Estimated by a model fitted to DFT

Within ML-HSE06, Ni interstitial migration in SiGe [F-43m, #216] (ordered zinc-blende, q = 0) is found to have a migration barrier of 0.45 eV.
Na on Ga's site next to interstitial O in β-Ga2O3 [C2/m] was studied in ML-estimated HSE06, where its binding energy (positive if they attract) (between neutral defects) equals 1.97 eV.
Within ML-r2SCAN, Nb migration by the interstitial mechanism in ZnS [F-43m] (zinc-blende, charge +4) is found to have a migration barrier of 1.78 eV.
The complex formed by a F interstitial and As on the O site (Fᵢ–As_O) in low quartz (silicon dioxide) was studied in ML-HSE06 (remark: shallow levels aren't counted), where its transition level below conduction band (-1/-2) equals 2.45 eV.
Within surrogate HSE06, Br interstitial migration in calcium fluoride [Fm-3m, #225] (fluorite-type, q = +1) is found to have a migration barrier of 1.17 eV.
Within ML-estimated HSE06, the complex formed by a Be interstitial and F on the Te site (Beᵢ–F_Te) in cadmium telluride is found to have a binding energy (positive if they attract) (Fermi level at the conduction band's bottom) of 1.41 eV.
Within ML-estimated r2SCAN, Si-vacancy-assisted migration of Si-site Lu in silicon carbide [F-43m, #216] (3C, q = +3) is found to have a migration barrier of 5.27 eV.
Within estimated HSE06, the complex formed by Ni on the Zr site and Na on the Zr site (Ni_Zr–Na_Zr) in m-zirconium oxide is found to have a binding energy (positive if they attract) (between neutral defects) of 1.51 eV.
Ag interstitial migration in zirconium orthosilicate [I4₁/amd, #141] (zircon-type, q = 0) was studied in ML-estimated r2SCAN, where its migration barrier equals 0.07 eV.
The complex formed by P on the Ge site and Ga on the Ge site (P_Ge–Ga_Ge) in argutite (germanium oxide) was studied in ML-estimated HSE06, where its binding energy (positive if they attract) (Ga_Ge(0) + P_Ge(+1) → Ga_Ge–P_Ge(+1)) equals 0.36 eV.
Se interstitial migration in hafnium dioxide [P2₁/c, #14] (monoclinic, q = +2) was studied in estimated r2SCAN, where its migration barrier equals 2.6 eV.
Within ML-estimated r2SCAN, Al-vacancy-assisted migration of Al-site Cd in aluminium oxide [R-3c, #167] (corundum, q = -4) is found to have a migration barrier of 2.5 eV.